# Properties predicted by machine learning for real and hypothetical materials (not first-principles results)

ML-r2SCAN with spin–orbit coupling run on orthorhombic Dy6H9C10Br3N10 (space group Cmmm, #65) finished: conduction spin splitting coefficient α = 0.000 eV Å